1. Y2CaGa in P4/mmm, Vac_Y (q = 0), Y-rich: ML-r2SCAN meta-GGA formation energy 1.39 eV
2. Ac5Te2O12 in C2/m, Vac_O (q = 0), O-rich: ML-r2SCAN meta-GGA formation energy 2.18 eV